1. Sr4IrIn (space group C2/c): ML-r²SCAN density 5.04 g/cm³
2. Ca7Ga6As2Pd4Rh (space group Cm, #8): ML-r²SCAN lowest plasma frequency 1.79 eV
3. Ba4Ge5Cu2 (space group P2/m, #10): ML-r²SCAN interband ε2 (5 eV) 6.45
4. Y2SiO5 (space group C2/c, #15), substitutional B on the Si site: ML-r2SCAN, against HSE06's band edges defect's deepest level, from the nearer band edge 1.68 eV
5. Sr4NiPt3 (space group Pmm2, #25): ML-r²SCAN daylight through a 10 nm film 35.2 %
6. SrY2Ni2 (space group C2/c): ML-r²SCAN interband ε2 (1.25 eV) 24.8
7. CaMg6Nb2Sn2O19 (space group P-1, #2): ML-r²SCAN Debye temperature of the mean phonon frequency 726 K
8. K12La4Al5Pt12Au15 (space group P2/m, #10): ML-r²SCAN reflectance (650 nm) 48.2 %
9. As3Al5O12 (space group C2/m, #12), substitutional Sn on the As site, at the defect's most favorable μ limit: ML-r2SCAN with HSE06 band edges (remark: further charges may be stable) formation energy with Fermi level at valence band top (charge -1) 3.94 eV
10. BaCaPd2Al2 (space group P-3m1): ML-r²SCAN width of hyperbolic range 0.020 eV
11. Ba2Sr2Fe5As4O20 (space group P-3m1): ML-r2SCAN+U estimated least direct gap slope with log volume -0.15 eV
12. InAsS4 (space group I-4, #82): ML-r2SCAN and r2SCAN+rVV10 refractive index 2.33
13. LiGe2As3 (space group Cc): ML-r2SCAN+rVV10 distance to the next conduction band 0.36 eV
14. ScSi2Mo (space group P3m1, #156): ML-r²SCAN states at Fermi level 0.449 per eV per atom
15. BaO(100)/SiO2(001) (I-42d) interface: ML-r2SCAN+rVV10 shortest distance across 1.62 Å
16. HfSn3Mg2 (space group P6_3/mmc, #194): ML-r²SCAN rms Fermi velocity 7.16 ×10⁵ m/s
17. Y3Ga2Ge3 (space group Cmcm): ML-r²SCAN states at Fermi level with spin-orbit coupling 0.329 per eV per atom
18. BaSrRhCu2 (space group R3): ML-r²SCAN cohesive energy 3.52 eV/atom
19. RbEuScCl6 (space group P312, #149): ML-r2SCAN+U+rVV10 shifted to the HSE06 gap onset of direct absorption at 1 per μm 2.67 eV
20. Fr3CrBr6 (space group P21/c): ML-r2SCAN+U+rVV10 distance to the next valence band of its spin 0.000 eV
21. CaFe5PdPt (space group C2, #5): ML-r²SCAN cohesive energy with spin-orbit coupling 4.45 eV/atom
22. Ca6Sn2Ge (space group P-62m, #189): ML-r²SCAN interband ε2 (1.25 eV) 11.1
23. Sr2AgSn (space group P2_1/m, #11): ML-r²SCAN lowest plasmon 10.0 eV
24. LiMg2VZn4O11 (space group Pm, #6): ML-r2SCAN+U elastic constant (C33) 152 GPa
25. BaAgBi (space group P63/mmc): ML-r²SCAN lowest plasma frequency 0.28 eV
26. CdIrH2 (space group P4/mmm, #123): ML-GGA-PBEsol largest atomic moment 0.166 μB
27. Al2PdC (space group R-3m, #166): ML-r²SCAN states at Fermi level 0.200 per eV per atom
28. BaPtAs (space group P63/mmc): ML-r2SCAN+rVV10 zero point energy 19.5 meV/atom
29. La3PdZn2 (space group P4/mmm, #123): ML-r²SCAN interband ε2 (1.25 eV) 27.0
30. CuMg14ZnO16 (space group P4/mmm, #123): ML-r2SCAN+U shifted to the HSE06 gap onset of direct absorption at 10 per μm 3.87 eV
31. Zr(0001)/VB(101): ML-r2SCAN+rVV10 spacing 1.73 Å
32. HfMgRh2Sb2 (space group P4mm, #99): ML-r²SCAN resistivity times mean free path along best axis 18.2 ×10⁻¹⁶ Ω m²